Surrogate-model predictions

Pm$\bar{3}$m YZn(110) deposited on Fm$\bar{3}$m calcium(111); surrogate r2SCAN+rVV10; interfacial work of separation 1.46 J m-2
P63/mmc V2GaC(0001) on C2/c YNbO4(010); surrogate r2SCAN+rVV10 (remark: this method failed a lab check: work of separation); interfacial work of separation 2.02 J m-2
Pm$\bar{3}$m Cu$_{3}$Au(110) deposited on F$\bar{4}$3m boron nitride (100); surrogate r2SCAN+rVV10 (remark: this method failed a lab check: work of separation); interfacial work of separation 2.73 J m-2
P4/mmm iron platinum (001) deposited on I4/mmm diplatinum silicide (100); surrogate r2SCAN+rVV10; interfacial work of separation 3.88 J m-2
R-3m Bi2Te2Se(0001) on P-3m1 SrMg2Sb2(0001); surrogate r2SCAN+rVV10; interfacial work of separation 0.36 J m-2
Pm$\bar{3}$m YMg(100) deposited on I4/mmm tungsten disilicide (110); surrogate r2SCAN+rVV10; interfacial work of separation 3.09 J m-2
P6$_{3}$/mmc manganese arsenide (10$\bar{1}$0) deposited on Im$\bar{3}$m lithium(100); surrogate r2SCAN+rVV10; interfacial work of separation 1.97 J m-2
Pm-3m LaPd3(100) on Pnnm NiSb2(010); surrogate r2SCAN+rVV10; interfacial work of separation 2.5 J m-2
I4/mmm Y$_{2}$BiO$_{2}$(103) deposited on P6$_{3}$/mmc boron nitride (0001); surrogate r2SCAN+rVV10 (remark: this method failed a lab check: work of separation); interfacial work of separation 0.33 J m-2
R$\bar{3}$m sodium lutetium sulfide (0001) deposited on I4/mmm Ba$_{2}$ZrS$_{4}$(110); surrogate r2SCAN+rVV10; interfacial work of separation 0.27 J m-2
P6$_{2}$22 niobium digermanide (10$\bar{1}$0) deposited on Fm$\bar{3}$m lithium bromide (100); surrogate r2SCAN+rVV10 (remark: this method failed a lab check: work of separation); interfacial work of separation 0.59 J m-2
F$\bar{4}$3m boron arsenide (110) deposited on P$\bar{4}$m2 InGaAs$_{2}$(100) [zincblende (110)]; surrogate r2SCAN+rVV10; interfacial work of separation 1.19 J m-2
Fm$\bar{3}$m cesium hydride (100) deposited on F$\bar{4}$3m zinc telluride (100); surrogate r2SCAN+rVV10; interfacial work of separation 0.79 J m-2
Pnnm CrB4(100) on F-43m TiNiSn(110); surrogate r2SCAN+rVV10 (remark: this method failed a lab check: work of separation); interfacial work of separation 4.16 J m-2
Fd$\bar{3}$m YNi$_{2}$(110) deposited on P6$_{3}$mc aluminum nitride (10$\bar{1}$0); surrogate r2SCAN+rVV10 (remark: this method failed a lab check: work of separation); interfacial work of separation 2.64 J m-2
Fm$\bar{3}$m platinum(111) deposited on Fm$\bar{3}$m cesium hexachlorostannate (110); surrogate r2SCAN+rVV10 (remark: this method failed a lab check: work of separation); interfacial work of separation 0.48 J m-2
I4/mmm Cs$_{2}$HgO$_{2}$(001) deposited on Fm$\bar{3}$m potassium hexachlorostannate (100); surrogate r2SCAN+rVV10; interfacial work of separation 0.23 J m-2
P$\bar{4}$2$_{1}$c tetrapalladium sulfide (100) deposited on Pnma gadolinium scandate (110); surrogate r2SCAN+rVV10 (remark: this method failed a lab check: work of separation); interfacial work of separation 1.73 J m-2
P4$_{2}$/mnm CoGa$_{3}$(111) deposited on P$\bar{3}$m1 titanium disulfide (0001); surrogate r2SCAN+rVV10 (remark: this method failed a lab check: work of separation); interfacial work of separation 1.03 J m-2
Fd-3m MgCu2(110) on F-43m BeS(110); surrogate r2SCAN+rVV10 (remark: this method failed a lab check: work of separation); interfacial work of separation 1.05 J m-2
Fm$\bar{3}$m barium telluride (100) deposited on I$\bar{4}$2d CuBS$_{2}$(101); surrogate r2SCAN+rVV10; interfacial work of separation 0.94 J m-2
Pm$\bar{3}$m LaZn(100) deposited on P6$_{3}$/mmc dysprosium(10$\bar{1}$0); surrogate r2SCAN+rVV10; interfacial work of separation 2.25 J m-2
Pm$\bar{3}$m Ti$_{3}$AlC(111) deposited on Fm$\bar{3}$m hafnium dodecaboride (111); surrogate r2SCAN+rVV10; interfacial work of separation 7.31 J m-2
Fm$\bar{3}$m strontium fluoride (111) deposited on F$\bar{4}$3m beryllium sulfide (110); surrogate r2SCAN+rVV10; interfacial work of separation 0.8 J m-2
Pm$\bar{3}$m CoGa(110) deposited on Aea2 Si$_{2}$CN$_{4}$(100); surrogate r2SCAN+rVV10 (remark: this method failed a lab check: work of separation); interfacial work of separation 1.19 J m-2
Pnma zirconium monogermanide (001) deposited on Cmcm zirconium pentatelluride (010); surrogate r2SCAN+rVV10; interfacial work of separation 1.04 J m-2
Fd$\bar{3}$m ScNi$_{2}$(111) deposited on P6$_{3}$/mmc Pm(0001); surrogate r2SCAN+rVV10; interfacial work of separation 3.24 J m-2
strontium(001)/Al-ended aluminum diboride (0001) stack; surrogate r2SCAN+rVV10 (remark: this method has passed no lab check, and failed one on pairs that react); interfacial work of separation 1.41 J m-2
P42/mnm TaO2(100) on P6/mmm SrPd5(10-10); surrogate r2SCAN+rVV10; interfacial work of separation 1.18 J m-2
I4$_{1}$/amd SrCu$_{2}$O$_{2}$(100) deposited on R$\bar{3}$ ZnPtF$_{6}$(01$\bar{1}$2); surrogate r2SCAN+rVV10; interfacial work of separation 1.11 J m-2
calcium(001)/tantalum monoboride (101) stack; surrogate r2SCAN+rVV10 (remark: this method has passed no lab check, and failed one on pairs that react); interfacial work of separation 2.25 J m-2
C2/c tantalum pentoxide (100) deposited on R$\bar{3}$m cesium oxide (0001); surrogate r2SCAN+rVV10; interfacial work of separation 0.53 J m-2